Neural-network predictions (not calculations)

With ML-r2SCAN, we obtain for Ti10Si3As3 (space group P-62m, hexagonal) a bulk elastic modulus of 146 GPa.

With ML-r2SCAN, we obtain for KLiS (space group P4/nmm, tetragonal) an average electron effective mass of 0.37 m0.

With ML-HSE06 on a learned potential's paths, we obtain for Ru(i) migration in PaRuSiP7 (space group P-3, trigonal) (path: the easiest) a migration barrier of 1.68 eV.

With ML-r2SCAN+rVV10, we obtain for monolayer h-BN on Pd(110) a work of adhesion W_adh for rigid separation of 0.74 J/m2.

With ML-r2SCAN, we obtain for the (131) facet of Ta3GaGeMo7As2 (space group C2/m, monoclinic) an E_vac − E_F of 4.25 eV.

With ML-r2SCAN, we obtain for Ce5Tl3 (space group I4/mcm, tetragonal) an elastic shear modulus of 21.5 GPa.

Calculations on a film of trigonal SnS2(0001) on cubic GaAs(110) with ML-r2SCAN+rVV10 (remark: this method failed a lab check) yield a separation work of 0.22 J/m2.

With ML-r2SCAN+rVV10 with HSE06 band edges, we obtain for monolayer TiS3 on Re(10-10) (remark: this method failed a lab check) a barrier height Φ_Bn of 0.07 eV.

With ML-HSE06, we obtain for La3Cu2AlO9 (space group P-3m1, trigonal) an estimated bandgap energy of 1.78 eV.

With ML-HSE06, we obtain for NaLaSi3O8 (space group P-1, triclinic) an estimated bandgap energy of 6.74 eV.

Calculations on a film of fcc Pd(100) on monoclinic BiO2(100) with ML-r2SCAN+rVV10 with HSE06 band edges (remark: this method failed a lab check) yield a barrier height Φ_Bn of 0.42 eV.

Calculations on LaYS2F2 (space group P2_1, monoclinic) with ML-r2SCAN+rVV10 yield a formation energy from the elements of -3.41 eV per atom.

Calculations on KBiO2 (space group R3m, rhombohedral) with ML-r2SCAN yield a formation energy from the elements of -1.42 eV per atom.

Calculations on Ba4Y2Ag3Te6P (space group P-3m1) with ML-HSE06 yield an estimated bandgap energy of 0.83 eV.

With ML-r2SCAN, we obtain for Zr8Fe2Ni (space group C2/m, monoclinic) a room-temperature resistivity of 117 uOhm cm.

Calculations on an InxGa1−xAs (x = 0.6875)/In0.6875Al0.125Ga0.1875As0.75Sb0.25 heterostructure, strained to InP (001) with ML-HSE06 + spin-orbit coupling (remark: this method failed a lab check) yield an E_c(In0.6875Al0.125Ga0.1875As0.75Sb0.25) - E_c(In0.6875Ga0.3125As) of 0.23 eV.